crystal & symmetry & functional & remark & result \\
\hline
non-crystalline Ga$_{20}$Ge$_{45}$Te$_{35}$ & - & ML-r2SCAN+rVV10 & a learned potential made the glass & average bond distance 2.589 Å \\
BaIr4Cu4 & P42/n & ML-DFT-r2SCAN & - & visible transmittance T$_{vis}$ at a film thickness of 10 nm 17.7 % \\
CaTa$_6$C$_3$Se$_6$ & C2/m & ML-DFT-r2SCAN & - & C$_{abs}$/V of a small sphere in water (400–700 nm) 11.6 μm²/μm³ \\
F-43m BeTe(110) on Fm-3m Cu(100), fit 4 & - & ML-r2SCAN+rVV10 & - & minimum atom–atom distance between film and substrate 2.19 Å \\